TiB3O6 (space group C2/c) by ML-r2SCAN -> modulus of rigidity (G) 47.3 GPa
RuRh4Co (space group P4/mmm) by ML-r2SCAN -> estimated Eg 0.00 eV
AlGaN₂(100) [Pmc2₁] [wurtzite (11-20)] covered by CdS(112̄0) [P6₃mc] by ML-r2SCAN+rVV10 with HSE06 band edges -> VBO (CdS relative to AlGaN₂) 0.51 eV
Sc₂TeO₆ (space group P1̄, triclinic) by ML-r2SCAN -> static dielectric constant 15.9